{"compound": "Al1 Pd3 Pt1", "space_group": "C2/m, monoclinic", "method": "ML-r²SCAN", "formation energy from the elements [eV/atom]": -0.53}
{"compound": "N1 P1 Sr3", "space_group": "C2/m, monoclinic", "method": "ML-r2SCAN+rVV10", "hole effective mass [mₑ]": 0.79}
{"compound": "Ni₃Se₂(10-11) [R32]/LaRhO₃(001) [Pnma]", "method": "ML-r2SCAN+rVV10", "remark": "this method failed a lab check", "work of separation [J/m²]": 1.34}
{"compound": "amorphous 83.7SiO₂-14P₂O₅-2.3Ta₂O₅ (mol%)", "method": "ML-r2SCAN+rVV10", "remark": "a learned potential made the glass", "formation energy [eV/atom]": -2.79}
{"compound": "a-Hf₀.₉Al₀.₁O₁.₁₉N₀.₅₁/4H-SiC insulator-semiconductor interface", "method": "ML-r2SCAN with hybrid band edges", "remark": "a learned potential made the glass; this method failed a lab check", "conduction band lineup (Hf₀.₉Al₀.₁O₁.₁₉N₀.₅₁ measured from 4H-SiC) [eV]": 0.23}
{"compound": "Eu1 Ge1 Rh2 (001)", "space_group": "Pnma, orthorhombic", "method": "ML-r²SCAN", "surface energy σ [J/m²]": 1.43}
{"compound": "Y2GaBi3", "space_group": "Pmm2", "method": "ML-r²SCAN", "free-carrier plasma frequency [eV]": 3.38}
{"compound": "Ge₀.₈₄₃₇₅Si₀.₁₅₆₂₅/Al heterojunction, (001) orientation, at the in-plane lattice constant of Si₀.₇₅Ge₀.₂₅", "method": "ML-HSE06 with spin–orbit coupling", "remark": "this method failed a lab check", "conduction band lineup (Al measured from Si₀.₁₅₆₂₅Ge₀.₈₄₃₇₅) [eV]": -0.23}
{"compound": "Cd solute in Cu at 500 K", "method": "ML-r²SCAN", "ΔG_seg (bulk → GB) [eV]": -0.51}
{"compound": "H14 Mg3 Ru2", "space_group": "P-4, tetragonal", "method": "ML-r²SCAN", "predicted bandgap energy [eV]": 3.32}
{"compound": "β-Al₀.₅In₀.₂₅Ga₁.₂₅O₃/β-Ga₀.₇₅Al₁.₂₅O₃ heterojunction, (001) orientation, at the in-plane lattice constant of β-Al₀.₇₅Ga₁.₂₅O₃", "method": "an ML model of a dielectric-dependent hybrid with spin–orbit coupling", "remark": "this method failed a lab check", "valence band lineup (β-Al₀.₅In₀.₂₅Ga₁.₂₅O₃ measured from β-Al₁.₂₅Ga₀.₇₅O₃) [eV]": 0.32}
{"compound": "P2 Rb2 S7 Y1", "space_group": "C2, monoclinic", "method": "ML-HSE06", "predicted bandgap energy [eV]": 3.27}